Estimates for ideal, clean interfaces

ML-estimated r2SCAN+rVV10 predicts that a titanium diantimonide (110)/platinum tetrafluoride (010) junction (remark: this method failed a lab check: work of separation) has a W_sep of 4.7 J/m^2.
ML-estimated r2SCAN+rVV10 gives Pm-3m HoRh(110) on P4/mmm FePt(101) a W_sep of 3.3 J/m^2.
ML-estimated r2SCAN+rVV10 gives Pm-3m NiAl(111) on I4/mmm Sr4P2O(001) (remark: this method failed a lab check: work of separation) a W_sep of 1.8 J/m^2.
ML-estimated r2SCAN+rVV10 predicts that a HoTl(100)/Mg₃NF₃(100) junction (remark: this method failed a lab check: work of separation) has a W_sep of 1.2 J/m^2.
ML-estimated r2SCAN+rVV10 predicts that a TaNi₂(001)/indium bismuthide (001) junction has a W_sep of 2.4 J/m^2.
ML-estimated r2SCAN+rVV10 gives a lithium bromide (100)/rhombohedral alumina(112̄3) junction a W_sep of 1 J/m^2.
ML-estimated r2SCAN+rVV10 gives a Co₂MnSn(111)/magnesium sulfide (100) junction (remark: this method failed a lab check: work of separation) a W_sep of 1.5 J/m^2.
ML-estimated r2SCAN+rVV10 predicts that a copper(111)/Bi₂Te₂S(0001) junction (remark: this method failed a lab check: work of separation) has a W_sep of 0.9 J/m^2.
ML-estimated r2SCAN+rVV10 predicts that a barium germanate (001)/cadmium diarsenide (110) junction has a W_sep of 0.8 J/m^2.
ML-estimated r2SCAN+rVV10 gives a tin(100)/hafnium nitride (100) junction a W_sep of 1.6 J/m^2.
ML-estimated r2SCAN+rVV10 gives a diplatinum silicide (112)/bismuth sulfide (100) junction (remark: this method failed a lab check: work of separation) a W_sep of 0.9 J/m^2.
ML-estimated r2SCAN+rVV10 predicts that a NdRhO₃(100)/copper niobium sulfide (110) junction has a W_sep of 1.4 J/m^2.